Neural-network predictions for possibly hypothetical materials.

ML-r2SCAN+rVV10 predicts that intermetallic HfNb2Bi (space group P4/nmm) has a shear modulus of 24.2 GPa. ML-r²SCAN predicts that Pd2NGa (space group Fm-3m) has a shear modulus of 31.8 GPa.